Surrogate-model predictions

ML-estimated HSE06 predicts that In on Al's site next to Li on Al's site in alpha-Al2O3 (R-3c) has an E$_{b}$ for Fermi level at the valence band maximum (positive if bound) of -0.07 eV.

ML-HSE06 gives Mo substituting for Ga neighboring Al substituting for Ga in gallium nitride an E$_{b}$ for $\mathrm{Al_{Ga}}$[0] + $\mathrm{Mo_{Ga}}$[+2] ⇌ ($\mathrm{Al_{Ga}}$–$\mathrm{Mo_{Ga}}$)[+2] (positive if bound) of -0.05 eV.

estimated HSE06 gives Ge on Hf's site next to Re on Hf's site in HfZrO4 (Pc) (an ordered alloy) an E$_{b}$ for $\mathrm{Ge_{Hf}}$[0] + $\mathrm{Re_{Hf}}$[0] ⇌ ($\mathrm{Ge_{Hf}}$–$\mathrm{Re_{Hf}}$)[0] (positive if bound) of 0.08 eV.

ML-HSE06 gives a N interstitial neighboring In substituting for Be in bromellite (beryllium oxide) an E$_{b}$ for neutral pair from neutral constituents (positive if bound) of 5.14 eV.

ML-predicted HSE06 gives a F interstitial neighboring Mg substituting for Si in 4H-silicon carbide an E$_{b}$ for Fermi level at the valence band maximum (positive if bound) of 1.54 eV.

estimated HSE06 predicts that Mg substituting for Si neighboring Ga substituting for Si in beta-silicon nitride (P6$_{3}$/m) has an E$_{b}$ for neutral pair from neutral constituents (positive if bound) of 0.53 eV.

ML-estimated HSE06 gives Mg substituting for La neighboring Hf substituting for La in hexagonal lanthana (P-3m1) an E$_{b}$ for Fermi level at the conduction band minimum (positive if bound) of 0.24 eV.

ML-predicted HSE06 gives a Ga interstitial neighboring P substituting for As in gallium arsenide an E$_{b}$ for Fermi level in the middle of the gap (positive if bound) of 0.29 eV.